Fm-3m Ir2P(110) contact on P-4m2 InGaSb2(100) [zincblende (110)] by ML-r2SCAN+rVV10 with HSE06 band edges (remark: this method failed a lab check) -> n-type SBH -0.08 eV
amorphous Sn37Sb25Ge21Zn17 oxide by ML-r2SCAN+rVV10 (remark: a learned potential made the glass) -> ρ 5.83 g cm⁻³
Ba2ZnGa (R3m, no. 160) by ML-HSE -> estimated band gap 0.00 eV
Zn2PdO4 (I-42d), Al on Zn's site by ML-HSE (remark: further charges may be stable) -> transition level ε(+/0) measured from the VBM 1.94 eV
Pb3Bi2Se6 (Fddd, no. 70) by ML-r²SCAN -> high-frequency dielectric constant 18.2
P3121 BeF2(10-11) grown on Fm-3m BaF2(111) by ML-r2SCAN+rVV10 (remark: this method failed a lab check) -> ideal work of separation (W_sep) 0.87 J m⁻²
Cr3Ga12Zn (P4/mmm, no. 123) by ML-r2SCAN, from the Fermi surface -> mean plasma frequency 3.93 eV
CuMg2US4 (I-42m, no. 121) by ML-HSE -> estimated band gap 1.67 eV
VSe2 (10-11) (R-3m, no. 166) by ML-r2SCAN+rVV10 -> work function 5.53 eV
Zn0.8125Mg0.1875S0.3125Se0.6875/In0.125Ga0.875As heterostructure, pseudomorphic on GaAs(001) by ML-HSE06 + spin-orbit coupling (remark: this method failed a lab check) -> barrier height for electrons going from Zn0.8125Mg0.1875S0.3125Se0.6875 to In0.125Ga0.875As -0.30 eV
TiCoNiGe (114) (I-4m2, no. 119) by ML-r²SCAN -> work function 4.32 eV
I4/mmm TaNi2(110) on P21/c CaTiSiO5(100) by ML-r2SCAN+rVV10 (remark: this method failed a lab check) -> ideal work of separation (W_sep) 1.47 J m⁻²